Surrogate-model predictions

At the estimated r2SCAN+rVV10 level, Fd-3m NdPt$_2$ (111)/P-3m1 ZrSe$_2$ (0001) (remark: this method failed a lab check: work of separation) shows an interface separation energy of 1.49 J/m2.
According to estimated r2SCAN+rVV10, P6/mmm TaB2(10-11) on P42/mnm ZnF2(101) (remark: this method failed a lab check: work of separation) has an interface separation energy of 1.24 J/m2.